# Properties predicted by machine learning for known or invented materials (not calculations)

[ML-r²SCAN] Sr in Mo at 650 K: free energy of segregation to grain boundaries = -2.23 eV
[ML-r²SCAN] V in Ti at 700 K: free energy of segregation to grain boundaries = -0.24 eV
[ML-r²SCAN] Pt alloyed with Hg (T = 750 K): free energy of segregation to grain boundaries = -0.32 eV
[ML-r²SCAN] Cu alloyed with Ca (T = 800 K): free energy of segregation to grain boundaries = -1.33 eV
[ML-r²SCAN] Cu alloyed with F (T = 400 K): free energy of segregation to grain boundaries = -1.01 eV
[ML-r²SCAN] Li in Ta at 900 K: free energy of segregation to grain boundaries = -0.88 eV
[ML-r²SCAN] Ni alloyed with Br (T = 600 K): free energy of segregation to grain boundaries = -1.27 eV
[ML-r²SCAN] Ni alloyed with Re (T = 900 K): free energy of segregation to grain boundaries = -0.16 eV
[ML-r²SCAN] Au alloyed with Ga (T = 450 K): free energy of segregation to grain boundaries = -0.29 eV
[ML-r²SCAN] Au alloyed with S (T = 550 K): free energy of segregation to grain boundaries = -0.68 eV
[ML-r²SCAN] Ta alloyed with Ca (T = 550 K): free energy of segregation to grain boundaries = -1.18 eV
[ML-r²SCAN] Be in Mo at 400 K: free energy of segregation to grain boundaries = -1.35 eV
[ML-r²SCAN] Mo alloyed with Pd (T = 550 K): free energy of segregation to grain boundaries = -1.18 eV
[ML-r²SCAN] Br in Ta at 600 K: free energy of segregation to grain boundaries = -1.57 eV
[ML-r²SCAN] P impurity in HCP Co at T = 650 K: free energy of segregation to grain boundaries = -0.78 eV
[ML-r²SCAN] W in Al at 450 K: free energy of segregation to grain boundaries = -0.36 eV